At the ML-r2SCAN with HSE06's shift level, glassy (SiO₂)₀.₇₂(CaO)₀.₂₈ (remark: a learned potential made the glass; this method failed a lab check) shows a predicted Tauc gap of 6.67 eV. According to ML-r2SCAN with HSE06's shift, glassy Ga₇Si₈₁As₁₂ (remark: a learned potential made the glass; this method failed a lab check) has a predicted Tauc gap of 1.32 eV.